Estimates, from a fitted model

Hint: CrCu$_{4}$La has an ML-estimated electrical resistivity of 20 μΩ cm.

Hint: Ni24Si136 has an ML-estimated electrical resistivity of 39 μΩ cm.

Hint: Ir$_{4}$Sr$_{3}$Y$_{13}$ [No. 223] has an ML-estimated electrical resistivity of 200 μΩ cm.